ML-DFT-HSE06 gives a (100) slab of Ca(OH)F (space group Pnma) (from the bulk band edges) an ionization energy of 7.18 eV.
ML-DFT-HSE06 gives a (100) slab of Mg₃SnO₅ (space group Cmcm) (from the bulk band edges) an ionization energy of 6.76 eV.
ML-DFT-HSE06 gives the (1-10) surface of Si2H5KN3O3PS2 (space group P-1) (from the bulk band edges) an ionization energy of 6.28 eV.
ML-DFT-HSE06 predicts that a (101̄1) slab of gallium borate (space group R3̄c) (from the bulk band edges) has an ionization energy of 9.49 eV.
ML-DFT-HSE06 predicts that a (001) slab of C₄H₄ICsN₂O₃ (space group P2₁/c) (from the bulk band edges) has an ionization energy of 6.34 eV.
ML-DFT-HSE06 gives a (103) slab of bismuth oxyselenide (space group I4/mmm) (from the bulk band edges) an ionization energy of 5.26 eV.
ML-r²SCAN+rVV10 gives the (10-1) surface of NH4PO2 (space group P21/c) (from the bulk band edges) an ionization energy of 6.25 eV.
ML-DFT-HSE06 predicts that a (010) slab of thallium(III) fluoride (space group Pnma) (from the bulk band edges) has an ionization energy of 11.25 eV.
ML-DFT-HSE06 gives a (012) slab of Sr₁₅CdIn₁₆O₄₀ (space group P1) (from the bulk band edges) an ionization energy of 5.42 eV.
ML-DFT-HSE06 gives a (210) slab of NaZnNbO₄ (space group P4₃22) (from the bulk band edges) an ionization energy of 7.36 eV.
ML-DFT-HSE06 gives a (011̄) slab of Y₄Zr₇TiO₂₂ (space group P1) (from the bulk band edges) an ionization energy of 7.52 eV.
ML-DFT-HSE06 predicts that a (010) slab of Ba₄FeSbO₈ (space group Cmmm) (from the bulk band edges) has an ionization energy of 3.90 eV.